Bi₂CoZr features an ML-estimated atomic volume of 22.1 Å³.

We note that NdPt₇ has an ML-estimated Debye characteristic temperature of 240 kelvin.

In the case of BiCsO₈Se₂, the room-temperature ML-estimated bandgap is 3.8 eV.

The tabulated ML-estimated Debye temperature Θ_D of CFe₂Te is 381 K.

Keep in mind that the ML-estimated band-gap energy of Cl₄H₈N₂Ni is 3.52 eV.

The room-temperature ML-estimated lattice constant a of Pr₃Al₀.₀₁Ga₀.₉₉N₀.₉₂₄O₀.₁₄ (Pm3̄m) is 4.773 ångströms.

ML-estimated average atomic volume of N₁₂Tb₆Te at 300 K: 15.12 Å³

Using Ce₀.₄La₀.₆? Its ML-estimated work function is 2.93 eV.